ML estimates (not first-principles results).

Q: What does ML-r²SCAN give for the (001) surface of Y2Ni4ZnSi3 (space group P-4m2)?
A: The E_surf is 1.89 J/m².

Task: estimate the ML-r²SCAN+rVV10 with HSE06 band edges result for single-layer arsenene on a Td-WTe₂ electrode (remark: this method failed a lab check).
Answer: electron barrier height 1.18 eV

Task: estimate the ML-r²SCAN with HSE06 band edges result for Te on Zn's site in MgZnTe2 (space group P-4m2) (remark: further charges may be stable).
Answer: trap level Et − Ev (0/−) 1.64 eV

Q: What does ML-r²SCAN give for the (100) surface of OsSb2 (space group I4/mcm)?
A: The electron work function is 4.61 eV.

Q: What does ML-r²SCAN+rVV10 give for two-layer Bi₃Te₄ (remark: this method failed a lab check)?
A: The work of separation W_sep is 0.332 J/m².

Q: What does ML-r²SCAN+rVV10 give for amorphous SiN:H (54 at.% Si, 15 at.% N and 31 at.% H, 2.115 g/cm3) (remark: a learned potential made the glass)?
A: The elastic modulus is 83 GPa.

Q: What does ML-r²SCAN+rVV10 give for amorphous GeAsTeSe (atomic ratio Ge:As:Te:Se = 13:20:17:50) (remark: a learned potential made the glass)?
A: The elastic modulus is 15.5 GPa.

Task: estimate the ML-r²SCAN+U result for tetragonal Ni₂OsWO₆ (space group P4₂22).
Answer: effective mass of electrons 3.9 m0

Q: What does ML-r²SCAN+rVV10 give for two-layer TiPBr (remark: this method failed a lab check)?
A: The work of separation W_sep is 0.282 J/m².

Task: estimate the ML-r²SCAN+rVV10 result for amorphous Zr–Ga–O (27.9 at.% Zr, 6.5 at.% Ga and 65.6 at.% O) (remark: a learned potential made the glass).
Answer: density 5.46 g/cc

Task: estimate the ML-r²SCAN+U result for tetragonal LiNi₉P₁₃Ir₄O₄₈ (space group P4mm).
Answer: hole effective mass mp* 11.6 m0

Q: What does ML-r²SCAN+U give for tetragonal CuZnO₂ (space group P4₂/mmc)?
A: The effective mass of electrons is 1.17 m0.

Q: What does ML-GGA-PBEsol give for tetragonal CuNSe₂ (space group I4̄2d)?
A: The elastic shear modulus is 12.6 GPa.

Q: What does ML-r²SCAN+rVV10 give for two-layer AlPbS (remark: this method failed a lab check)?
A: The work of separation W_sep is 0.292 J/m².

Q: What does ML-r²SCAN give for tetragonal Sc₅ZrIn₄ (space group P4/mmm)?
A: The formation energy per atom is -0.44 eV atom⁻¹.

Task: estimate the ML-HSE result for a (100)-oriented surface of monoclinic MgCr₂CuMo₂O₁₄ (space group P2₁/c) (from the bulk band edges).
Answer: valence band maximum below the vacuum level 9.48 eV

Task: estimate the ML model of the study of adsorption in HSE06 (starting from r²SCAN+rVV10's structures) result for a (100)-oriented surface of monoclinic HfThO (space group P2₁/c).
Answer: HSE06 ΔE_ads(S) -3.28 eV

Task: estimate the ML-GGA-PBEsol result for Sc2Ti5Ga4Ir2Sb7 (space group I-4m2).
Answer: B0 110 GPa

Task: estimate the ML-r²SCAN+rVV10 result for amorphous Hf40Ti36Ni18Si6 oxide (remark: a learned potential made the glass).
Answer: density 6.57 g/cc

Task: estimate the ML-HSE result for Hᵢ in polar orthorhombic ZrO₂ (remark: further charges may be stable).
Answer: trap level Et − Ev (+/0) 4.13 eV

Q: What does ML-r²SCAN+rVV10 give for amorphous Si–Li–O (29.4 at.% Si, 7.8 at.% Li and 62.8 at.% O) (remark: a learned potential made the glass)?
A: The elastic modulus is 66 GPa.

Q: What does ML-r²SCAN+rVV10 give for orthorhombic FrTlO₂ (space group Pnma)?
A: The B0 is 60 GPa.

Q: What does ML-HSE give for monoclinic Mg₈Si₇PPd₈ (space group Pm)?
A: The estimated energy gap is 0.00 eV.

Task: estimate the ML-r²SCAN with HSE06 band edges result for Al on Mg's site in Mg2TaN3 (space group Cmc21) (remark: further charges may be stable).
Answer: trap level Et − Ev (+/0) 3.69 eV